Estimated by a model fitted to DFT

| compound | method | remark | work of interfacial separation [J/m²] |
|---|---|---|---|
| Sr₃SiO(001) with an Ir(111) overlayer | ML-r²SCAN+rVV10 | this method failed a lab check: work of separation | 2.3 |
| RbLuSe₂(0001) with a Ti₂InN(0001) overlayer | ML-r²SCAN+rVV10 | this method failed a lab check: work of separation | 0.4 |